Read every value below as a machine-learned estimate of what the stated method would give, not as a calculation or measurement. Some random noise has been added.

Question: For the Pt(111)/monoclinic tungsten trioxide-type WO3(001) stack with F at an areal density of 3.7 nm^-2 between the layers (remark: not checked against measurements), what is the relaxed interfacial work of separation in ML-predicted r2SCAN? Answer: 0.95 J/m2.
We consider the interface between Ta(110) and MgO(001) (rock salt structure) containing O at a dose of 9.9e14 cm^-2 (remark: this method failed a lab check: a work of adhesion's change between two substrates), for which the ML-predicted r2SCAN+rVV10 work of separation is 0.51 J/m2.
We report the ML-predicted r2SCAN+rVV10 interfacial work of separation for Ag(111) on Ti5Si3(10-10) (Mn5Si3 structure) with an amount of N equivalent to 1.00 ML where the two meet (remark: this method has passed no lab check, and failed one on pairs that react) as 0.9 J/m2.
Density functional theory with ML-predicted r2SCAN+rVV10 puts the relaxed work of separation (impurity left on the energetically preferred surface) for In(101) deposited over a sheet density of 1.2e15 C atoms per cm² on VSi-ended V3Si(001) (A15 structure) (remark: this method has passed no lab check, and failed one on pairs that react) at 0.8 J/m2.
For a layer of Au(001) on a substrate of rock salt-type NaCl(001) with C at a dose of 9.0e14 cm^-2 sandwiched between them (remark: this method failed a lab check: a work of adhesion's change between two substrates), the relaxed work of separation (cost per unit area of detaching the film, with the impurity on the more favourable face) expected from ML-predicted r2SCAN+rVV10 is 0.46 J/m².
Turning to a film of Pt(111) on B-ended ReB2(0001) (rhenium diboride structure) with Mg at 0.71 monolayer coverage at the interface (remark: not checked against measurements), the ML-predicted r2SCAN impurity-modified work of separation amounts to 2.71 J/m2.
